Approximate values from a learned model for known or invented materials (not first-principles results):

[ML-DFT-HSE06] BaIn2Si3O10 (P21/m): electronic contribution to the dielectric constant = 3.03
[ML-DFT-r2SCAN] amorphous Hf0.64La0.29Si0.07O1.86 (remark: a learned potential made the glass): static dielectric constant ε0 = 19.7
[ML-DFT-r2SCAN] CuIn3Si2 (Pca2_1): ωp = 4.96 eV
[ML-RPBE] Co3Ag2Ge6Pt15Au4 (P312), (0001) surface: adsorption energy of atomic oxygen at the GGA-RPBE level = 2.70 eV